Rough figures, taken from calculations and perturbed at random

approximate HSE06 run on monoclinic HfO2, Sr on Hf's site next to interstitial H (remark: the host may rearrange around Sr_Hf–H_i(+1)) finished: ε(+1/-1) referenced to the valence band edge = 0.91 eV